Machine-learning estimates, not calculations

1. TaON(100) [P2$_{1}$/c] on Ga$_{2}$O$_{3}$(01-12) [R-3c]: ML-r2SCAN+rVV10 work of interfacial separation 2.97 J/m^2
2. Rb$_{2}$SnCl$_{6}$(110) [Fm-3m] on ZnAl$_{2}$S$_{4}$(110) [Fd-3m]: ML-r2SCAN+rVV10 work of interfacial separation 0.3 J/m^2
3. Y$_{6}$WO$_{12}$(11-20) [R-3] on ScCl$_{3}$(0001) [R-3]: ML-r2SCAN+rVV10 work of interfacial separation 0.33 J/m^2
4. Cmcm ZrSi2(010) on Amm2 KNbO3(100): ML-r2SCAN+rVV10 (remark: this method failed a lab check: work of separation) work of interfacial separation 0.7 J/m^2
5. TiIr$_{3}$(110) [Pm-3m] on TlInS$_{2}$(10-12) [P6$_{3}$/mmc]: ML-r2SCAN+rVV10 (remark: this method failed a lab check: work of separation) work of interfacial separation 2.55 J/m^2
6. PbI$_{2}$(0001) [P6$_{3}$mc] on AgInO$_{2}$(01-12) [R-3m]: ML-r2SCAN+rVV10 work of interfacial separation 0.33 J/m^2
7. TaP(001) [I4$_{1}$md] on SrY$_{2}$O$_{4}$(001) [Pnma]: ML-r2SCAN+rVV10 (remark: this method failed a lab check: work of separation) work of interfacial separation 2.49 J/m^2
8. WC(10-11) [P-6m2] on As(0001) [R-3m]: ML-r2SCAN+rVV10 work of interfacial separation 2.14 J/m^2
9. SrZrO$_{3}$(100) [Pm-3m] on ZnGeAs$_{2}$(100) [I-42d]: ML-r2SCAN+rVV10 work of interfacial separation 1.23 J/m^2
10. Al(001)/AlF$_{3}$(10−10) interface: ML-r2SCAN+rVV10 (remark: this method failed a lab check: a work of adhesion's change between two substrates) work of separation (WoS) 0.27 J/m^2
11. Fm-3m CoSi2(110) on I-42m Cu2CdSnS4(001): ML-r2SCAN+rVV10 (remark: this method failed a lab check: work of separation) work of interfacial separation 0.9 J/m^2
12. MnTe(10-10) [P6$_{3}$/mmc] on Ag$_{2}$BaSnS$_{4}$(010) [I222]: ML-r2SCAN+rVV10 work of interfacial separation 0.82 J/m^2
13. R-3m SrSn2As2(0001) on Cmcm CaPtO3(010): ML-r2SCAN+rVV10 (remark: this method failed a lab check: work of separation) work of interfacial separation 0.81 J/m^2
14. NdMg$_{2}$(111) [Fd-3m] on Be$_{2}$C(111) [Fm-3m]: ML-r2SCAN+rVV10 (remark: this method failed a lab check: work of separation) work of interfacial separation 1.28 J/m^2
15. P3121 GeO2(01-11) on Fddd RuAl2(111): ML-r2SCAN+rVV10 work of interfacial separation 2.89 J/m^2
16. SbI$_{3}$(0001) [R-3] on Sr$_{3}$Ti$_{2}$O$_{7}$(001) [I4/mmm]: ML-r2SCAN+rVV10 work of interfacial separation 0.35 J/m^2
17. P-4m2 AlInAs2(001) [zincblende (100)] on P-1 Nb2Se9(010): ML-r2SCAN+rVV10 work of interfacial separation 0.58 J/m^2
18. Al(001)/TaN-terminated Ta$_{2}$N(−12−11) interface: ML-r2SCAN+rVV10 (remark: this method has passed no lab check, and failed one on pairs that react) work of separation (WoS) 3.09 J/m^2
19. Ir(100) [Fm-3m] on BaZnF$_{4}$(010) [Cmc2$_{1}$]: ML-r2SCAN+rVV10 (remark: this method failed a lab check: work of separation) work of interfacial separation 0.47 J/m^2
20. K(110)/PdCoO$_{2}$(01−12) interface: ML-r2SCAN+rVV10 (remark: this method has passed no lab check, and failed one on pairs that react) work of separation (WoS) 1.16 J/m^2
21. Sb(0001) [R-3m] on MgCl$_{2}$(0001) [P-3m1]: ML-r2SCAN+rVV10 (remark: this method failed a lab check: work of separation) work of interfacial separation 0.2 J/m^2
22. Li(100) [Im-3m] on Li$_{3}$Sb(100) [Fm-3m]: ML-r2SCAN+rVV10 (remark: this method failed a lab check: work of separation) work of interfacial separation 1.03 J/m^2
23. Pt$_{2}$Si(112) [I4/mmm] on NiB(111) [Cmcm]: ML-r2SCAN+rVV10 work of interfacial separation 2.62 J/m^2
24. La$_{2}$Hf$_{2}$O$_{7}$(110) [Fd-3m] on AlSb(110) [F-43m]: ML-r2SCAN+rVV10 work of interfacial separation 0.7 J/m^2
25. AlTi$_{4}$N$_{3}$(0001) [P6$_{3}$/mmc] on Pd(111) [Fm-3m]: ML-r2SCAN+rVV10 work of interfacial separation 5.67 J/m^2
26. P-3m1 BaMg2Bi2(0001) on R-3m NaHF2(01-12): ML-r2SCAN+rVV10 work of interfacial separation 0.62 J/m^2
27. W(100) [Im-3m] on Ta$_{2}$O$_{5}$(110) [C2/c]: ML-r2SCAN+rVV10 (remark: this method failed a lab check: work of separation) work of interfacial separation 2.41 J/m^2
28. K(110)/MoB$_{2}$(10−14) interface: ML-r2SCAN+rVV10 (remark: this method has passed no lab check, and failed one on pairs that react) work of separation (WoS) 1.3 J/m^2
29. Pd(111) on V2C(111) (ζ-Fe2N structure): ML-r2SCAN+rVV10 (remark: this method has passed no lab check, and failed one on pairs that react) work of separation (WoS) 4.1 J/m^2
30. La(0001) [P6$_{3}$/mmc] on Nd$_{2}$O$_{3}$(0001) [P-3m1]: ML-r2SCAN+rVV10 (remark: this method failed a lab check: work of separation) work of interfacial separation 1.52 J/m^2
31. Fm-3m YB12(110) on Cmcm CaPtO3(110): ML-r2SCAN+rVV10 (remark: this method failed a lab check: work of separation) work of interfacial separation 4.95 J/m^2
32. SrSi$_{6}$N$_{8}$(100) [Imm2] on SiC$_{2}$N$_{4}$(100) [Pn-3m]: ML-r2SCAN+rVV10 work of interfacial separation 1.76 J/m^2